Neural-network predictions for materials that may not exist (not calculations):

ML-r2SCAN predicts that Na₃Al(NO₂)₆ (space group #166) has an electron DOS mass mde of 10 mₑ.

ML-r2SCAN+rVV10 gives Mg(NH3)2F2 (space group P63/m) an electron DOS mass mde of 0.5 mₑ.

ML-r2SCAN+U gives Mn₁₁VFe₅O₃₀ (space group #4) an electron DOS mass mde of 3 mₑ.

ML-r2SCAN predicts that Al3Ga5TiO14 (space group P321) has an electron DOS mass mde of 8 mₑ.

ML-r2SCAN+rVV10 predicts that SrScCuSe₃ (space group #62) has an electron DOS mass mde of 1.1 mₑ.

ML-r2SCAN predicts that Na₃Al₂H₉ (space group #218) has an electron DOS mass mde of 0.8 mₑ.

ML-r2SCAN+rVV10 predicts that C10H22Ca2O (space group C2/c) has an electron DOS mass mde of 1.4 mₑ.

ML-r2SCAN predicts that Y2SiO4(CO3) (space group P1) has an electron DOS mass mde of 4 mₑ.